A fitted model's guesses for real and hypothetical materials.

According to ML-HSE06, Ga6Sn4Pb5Au10 [R3m, no. 160] has a predicted VBM–CBM gap of 0.00 eV. According to ML-r2SCAN, RbNbO3 [R3m] has an incompressibility of 96 GPa. At the ML-r2SCAN with HSE06 band edges level, the Zr3Cu4Si2/c-BN(110) metal-semiconductor junction (remark: this method failed a lab check) shows a Schottky barrier height for electrons of 3.05 eV. At the ML-r2SCAN on a learned potential's paths level, Ag migration by the interstitial mechanism in CaMgAg [Pnma] (path: the easiest) shows a migration energy barrier of 0.28 eV. At the ML model of the study of adsorption in HSE06+D4 (starting from r2SCAN's structures) level, the (10-11) facet of NiFeTe [R3m, no. 160] shows an adsorption energy E_ads of CO calculated using HSE06 with the D4 dispersion correction of -1.65 eV. At the ML-r2SCAN+rVV10 level, glassy Si0.83Nb0.17OxNy (N/(N+O) = 0.41) (remark: a learned potential made the glass) shows an E_form of -2.07 eV/atom. According to ML-r2SCAN+rVV10 with HSE06 band edges, a film of MgI2(0001) (P-3m1) on Si(100) (Fd-3m), fit 3 has a valence band lineup (MgI2 measured from Si) of -1.86 eV. At the ML-HSE06 level, the (100) surface of Ba2CeGeO6 [Fm-3m] (from the bulk band edges) shows an ionization energy of 5.16 eV.